Machine-learning estimates, not calculations

ML-predicted r²SCAN+rVV10 predicts that tetragonal Cu$_{2}$CdSiTe$_{4}$(001) with a cubic GaN(100) overlayer has a work of separation W$_{sep}$ of 1.77 J/m^2.